These calculated values have been blurred a little, so none is exact.

Approximate HSE06 binding energy (positive if they attract) (between neutral defects) for C on O's site next to interstitial Li in monoclinic HfO2 (P21/c): 2.99 eV.
For the arsenic–tellurium complex (As_{Si}–Te_{Si}) in diamond cubic Si (Fd-3m), the binding energy (positive if they attract) (between neutral defects) expected from approximate HSE06 is about 0.70 eV.
The entry for the In0.25Al0.4375Ga0.3125Sb/GaAs1−xSbx (x = 0.875) interface on a (001) GaSb substrate records the approximate HSE06 + spin-orbit coupling electron barrier from the first layer into the second as -0.47 eV.
According to approximate r2SCAN (VASP, unrelaxed, k points: 4), the shift of the electron barrier for the phosphorus dopant replacing silicon at film site 2, next to 4 Co and 2 Si atoms, in sample 1 of an amorphous Co0.50Si0.50 contact to silicon equals -0.02 eV.
The shift of the electron barrier that approximate r2SCAN (VASP, relaxed, k points: 3) assigns to Ga replacing Si in atomic layer 2 of the interface between amorphous Ti0.50(Si,Ge)0.50 and Si0.5Ge0.5 (site 1, coordinated to 2 Ge and 2 Si, wide sample 7) is 0.05 eV.
Density functional theory with approximate HSE06 + spin-orbit coupling puts the segregation energy from the bulk for Sn for Si in plane 2 (site 1, with 4 Si as neighbours) at a contact of amorphous Mo0.33Si0.67 on Si, sample 2 at 0.01 eV.
Applied to Hf dissolved in Ag at 800 K, approximate r2SCAN gives the free energy of segregation to grain boundaries as about -0.19 eV.
The value we adopt for the approximate r2SCAN segregation energy (from the interior of In0.5Al0.5As) of an interfacial B impurity occupying the Al, Ga or In site in the In0.5Al0.5As-on-In0.5Ga0.5As(001) heterostructure (2D concentration of 0.72×10¹⁴ atoms per cm²) is -0.12 eV.
The short answer is that the approximate HSE06 binding energy (positive if they attract) (between neutral defects) for the aluminum–magnesium complex (Al_{Ga}–Mg_{Zn}) in InGaZnO4 (P2/m, chemically ordered alloy) is -0.31 eV.
The table lists the approximate r2SCAN (VASP, relaxed) segregation energy from the bulk for P for Si in plane 2 (site 4, with 1 Ni, 2 Ge and 2 Si as neighbours) at a contact of amorphous Ni0.50(Si,Ge)0.50 on Si0.5Ge0.5, sample 4 as about -1.3 eV.
Estimated segregation energy (from the interior of Si0.5Ge0.5) for interfacial Cu_i in Si0.5Ge0.5/Ge(001) (2D concentration of 1.55×10¹⁴ atoms per cm²) (remark: another sort of site lies lower; the alloy is an ordered stand-in) (approximate r2SCAN): about 0.0 eV.
The segregation energy from the bulk obtained with approximate HSE06 + spin-orbit coupling for In replacing Si in atomic layer 3 of the interface between amorphous Ti0.50(Si,Ge)0.50 and Si0.5Ge0.5 (site 1, coordinated to 2 Ge and 2 Si, wide sample 1) is -0.5 eV.
We report the approximate HSE06 binding energy (positive if they attract) (Fermi level at mid-gap) for N on O's site next to Si on Y's site in cubic Y2O3 (Ia-3) as 0.4 eV.
Checked the approximate PBE0 transition level above valence band (+4/+2) for the carbon–strontium complex (C_{O}–Sr_{Hf}) in monoclinic HfO2 (P2_1/c) (remark: C_O–Sr_Hf(+4) may not be converged) and got about 2.5 eV.
For the binding energy (positive if they attract) (between neutral defects) for the aluminum–lithium complex (Al_{Si}–Li_{i}) in diamond cubic Si, the approximate HSE06 value is about 1.6 eV.
Modelling the beryllium–hydrogen complex (Be_{Al}–H_{i}) in wurtzite AlN with approximate HSE06, one finds that the binding energy (positive if they attract) (between neutral defects) is 5.05 eV.
